Machine-learning estimates for known or invented materials (not simulated directly)

[ML-HSE06 with spin–orbit coupling] GaAs0.25Sb0.75/AlAs0.9375P0.0625 interface, strained to InP (001) (remark: this method failed a lab check): hole barrier from the first layer into the second = 1.10 eV
[ML-HSE06 with spin–orbit coupling] In0.625Ga0.375As0.6875P0.3125/In0.875Ga0.125As0.125P0.875 interface, strained to GaAs0.1875P0.8125 (001) (remark: this method failed a lab check): hole barrier from the first layer into the second = 0.31 eV
[ML-HSE06 with spin–orbit coupling] In0.125Al0.875As0.375P0.625/Zn0.25Mg0.75S interface, strained to AlAs0.3125P0.6875 (110) (remark: this method failed a lab check): hole barrier from the first layer into the second = 1.82 eV
[ML-HSE06 with spin–orbit coupling] In0.5Al0.5As/Zn0.875Mg0.125Se0.75Te0.25 interface, strained to InAs (001) (remark: this method failed a lab check): hole barrier from the first layer into the second = 0.30 eV
[ML-HSE06 with spin–orbit coupling] In0.125Ga0.875Sb/In0.4375Al0.5625As0.4375P0.5625 interface, strained to AlSb (001) (remark: this method failed a lab check): hole barrier from the first layer into the second = 0.77 eV
[ML-HSE06 with spin–orbit coupling] InAs0.9375Sb0.0625/In0.625Ga0.375P interface, strained to GaAs (001) (remark: this method failed a lab check): hole barrier from the first layer into the second = 0.87 eV
[ML-HSE06 with spin–orbit coupling] GaAs/Al0.3125Ga0.6875As0.6875P0.3125 interface, strained to GaAs (001) (remark: this method failed a lab check): hole barrier from the first layer into the second = 0.28 eV
[ML-HSE06 with spin–orbit coupling] In0.25Al0.1875Ga0.5625As/MgS interface, strained to GaAs (110) (remark: this method failed a lab check): hole barrier from the first layer into the second = 2.54 eV
[ML-HSE06 with spin–orbit coupling] Hg0.5625Mg0.4375S/InAs0.5P0.5 on GaAs(001) (remark: this method failed a lab check): hole barrier from the first layer into the second = -1.18 eV
[ML-HSE06 with spin–orbit coupling] In0.1875Ga0.8125As0.3125Sb0.6875/In0.75Al0.25As interface, strained to InAs (001) (remark: this method failed a lab check): hole barrier from the first layer into the second = 0.55 eV
[ML-HSE06 with spin–orbit coupling] ZnS0.1875Te0.8125/GaAs0.375Sb0.625 interface, strained to In0.375Al0.625As (001) (remark: this method failed a lab check): hole barrier from the first layer into the second = -0.67 eV
[ML-HSE06 with spin–orbit coupling] In0.3125Al0.6875Sb/AlAs0.25Sb0.75 interface, strained to AlSb (001) (remark: this method failed a lab check): hole barrier from the first layer into the second = 0.25 eV